{"compound": "BP (110)/In5Cl9 (01-12) heterojunction", "method": "ML-r²SCAN+rVV10 with HSE06 band edges", "valence band step from In5Cl9 to BP [eV]": 1.66}
{"compound": "Ca2InSn", "space_group": "P21/m", "method": "ML-r²SCAN", "predicted bandgap [eV]": 0.00}